compound & space group & case & functional & remark & result \\
\hline
PtSnO(001) surface & P$\bar{1}$, triclinic & - & ML-r²SCAN+rVV10 & - & work function 4.9 eV \\
TaAgAu$_{2}$ & P4/mmm, tetragonal & - & ML-r²SCAN, quasi-harmonic to first order & - & mean linear thermal expansion at 300 K by r2SCAN 14 10⁻⁶/K \\
tin & Fd$\bar{3}$m, cubic & dilute-limit Ru incorporation & ML-r2SCAN meta-GGA & - & heat of solution from its element 2.1 eV \\
C$_{38}$Zr$_{62}$ amorphous alloy (density 2.516 g/cm³) & - & - & ML-r2SCAN meta-GGA & a learned potential made the glass & static dielectric constant 17 \\
PtGeSe (100)/InP (110) heterojunction & - & - & ML-r²SCAN+rVV10 with HSE06 band edges & - & valence offset (film less substrate) 0.3 eV \\
Ti$_{2}$GaSi & Amm2, orthorhombic & - & ML-r2SCAN meta-GGA & - & plasma frequency 3.7 eV \\
CaNi$_{2}$ & P6/mmm, hexagonal & - & ML-r2SCAN meta-GGA & - & plasma frequency 3.7 eV \\
amorphous SiO$_{2}$–HfO$_{2}$ dielectric stack whose thulium oxide interlayer contains 3.6×10¹⁴ cations per square centimetre & - & - & ML-r2SCAN meta-GGA & a learned potential made the glass; this method failed a lab check; the HfO2 is largely crystalline & threshold shift -0.24 V \\
PdVTe6 & P-1 & (-111) surface & ML-r2SCAN meta-GGA & - & work function 4.8 eV \\
Na (110)/MoN (10$\bar{1}$0) interface & - & - & ML-r²SCAN+rVV10 & this method failed a lab check & work of separation 1.3 J/m² \\
bilayer CrAgP2Se6 & - & - & ML-r²SCAN+rVV10 & this method failed a lab check & work of separation 0.26 J/m² \\
BeWS$_{2}$ & R3m, rhombohedral & - & ML-r²SCAN+rVV10 & - & bulk modulus 134 GPa \\
Ti$_{3}$Au(110) surface & Pm$\bar{3}$n, cubic & - & ML-r2SCAN meta-GGA & - & surface energy 2.3 J/m2 \\
manganese molybdate & Cmcm, orthorhombic & neutral O vacancy defect ($\mathrm{Vac_{O}}$), oxygen chemical potential at its upper limit & ML-r²SCAN+U & - & formation energy 4.8 eV \\
BaCaSi & P$\bar{6}$2m, hexagonal & - & ML-r2SCAN meta-GGA & - & phonon-limited resistivity at 300 K 131 μΩ cm \\
Hg$_{0.0625}$Cd$_{0.5}$Mg$_{0.4375}$S$_{0.125}$Se$_{0.75}$Te$_{0.125}$/GaAs interface, (001) orientation, at the in-plane lattice constant of GaAs & - & - & ML-HSE06 + spin-orbit coupling & this method failed a lab check & hole barrier from the first layer into the second -0.7 eV \\
B$_{6}$Co$_{23}$Fe$_{62}$Mo$_{9}$ amorphous alloy & - & - & ML-r2SCAN meta-GGA & a learned potential made the glass; the modulus is about 15% above a fully relaxed glass's & Young's modulus 156 GPa \\
Ni$_{3}$RhIn$_{2}$(131) surface & Cmmm, orthorhombic & - & ML-r2SCAN meta-GGA & - & adsorption energy of O by r2SCAN 0.2 eV \\
a-Ge$_{48}$Sb$_{9}$Se$_{21}$Te$_{22}$ & - & - & ML-r²SCAN+rVV10 & a learned potential made the glass & density 5.3 g/cm³ \\
Ni$_{2}$Pd$_{3}$O$_{8}$ & C2/m, monoclinic & - & ML-r²SCAN+U & - & predicted band gap 1.2 eV \\
Nd$_{3}$Te$_{4}$ & I$\bar{4}$3d, cubic & - & ML-r²SCAN, quasi-harmonic to first order & - & mean linear thermal expansion at 300 K by r2SCAN 21 10⁻⁶/K \\
amorphous Sc42Zn36Zr22 oxide & - & - & ML-r²SCAN+rVV10 & a learned potential made the glass & density 4.8 g/cm³ \\
Gd$_{3}$Si$_{5}$ on an O-terminated diamond (100) substrate & - & - & ML-r²SCAN with HSE06 band edges & this method failed a lab check; 4f levels left out & electron barrier 2.9 eV \\
La$_{2}$MgBeSe$_{5}$(010) surface & Cmc2$_{1}$, orthorhombic & from the bulk band edges & ML-r2SCAN meta-GGA & - & ionization energy 5.8 eV \\